Values estimated by a neural network for possibly hypothetical materials (not calculations).

[ML-r²SCAN] cubic CoMnTiSi in F-43m, No. 216: highest Γ-point LO phonon wavenumber = 421 cm⁻¹
[ML-r²SCAN] monoclinic Bi2FeLuO8 in Cc, No. 9: highest Γ-point LO phonon wavenumber = 668 cm⁻¹
[ML-r2SCAN+rVV10] monoclinic CaSr2BaSe4 in P2/m, No. 10: highest Γ-point LO phonon wavenumber = 222 cm⁻¹
[ML-r2SCAN+rVV10] orthorhombic Y2OSe2 in Immm, No. 71: highest Γ-point LO phonon wavenumber = 586 cm⁻¹
[ML-r²SCAN] trigonal AlLaZn3O6 in P31m, No. 157: highest Γ-point LO phonon wavenumber = 751 cm⁻¹
[ML-r²SCAN] AlVO4 in C2/m: highest Γ-point LO phonon wavenumber = 1057 cm⁻¹
[ML-r2SCAN+rVV10] ZnLu2Se2S2 in P1: highest Γ-point LO phonon wavenumber = 344 cm⁻¹
[ML-r2SCAN+rVV10] orthorhombic ZnSr2SbAs in Cmc21, No. 36: highest Γ-point LO phonon wavenumber = 228 cm⁻¹
[ML-r2SCAN+rVV10] trigonal cadmium selenide in P3221, No. 154: highest Γ-point LO phonon wavenumber = 217 cm⁻¹
[ML-r²SCAN] KNiReO6 in P312: highest Γ-point LO phonon wavenumber = 817 cm⁻¹
[ML-r2SCAN+rVV10] triclinic In2ZnTe3S in P1, No. 1: highest Γ-point LO phonon wavenumber = 312 cm⁻¹
[ML-r²SCAN] tetragonal TiSnZn2As4 in I-4, No. 82: highest Γ-point LO phonon wavenumber = 311 cm⁻¹